Machine-learning estimates for possibly hypothetical materials (not calculations)

## triclinic Ba<sub>4</sub>HfTi<sub>2</sub>CrO<sub>13</sub> [P1, no. 1]
ML-DFT-HSE06 results
predicted band gap: 2.42 eV

## MgAl3P16F48 [F-43m]
ML-DFT-HSE06 results
predicted band gap: 0.00 eV

## NaGd2NCl6 [P21]
ML-DFT-HSE06 results
predicted band gap: 4.32 eV

## orthorhombic SrZn<sub>2</sub>F<sub>7</sub> [Cmmm, no. 65]
ML-DFT-HSE06 results
predicted band gap: 0.00 eV

## tetragonal KY<sub>2</sub>GaSe<sub>5</sub> [I4/mcm, no. 140]
ML-DFT-HSE06 results
predicted band gap: 1.60 eV

## orthorhombic Rb<sub>3</sub>NbO(AsO<sub>4</sub>)<sub>2</sub> [Pnma, no. 62]
ML-DFT-HSE06 results
predicted band gap: 5.05 eV

## orthorhombic SrSeO<sub>4</sub> [Pnma, no. 62]
ML-G0W0 with spin-orbit coupling results
predicted band gap: 7.43 eV

## tetragonal Na<sub>5</sub>In<sub>4</sub>I<sub>9</sub> [I4/mmm, no. 139]
ML-HSE06 with spin-orbit coupling results
predicted band gap: 1.64 eV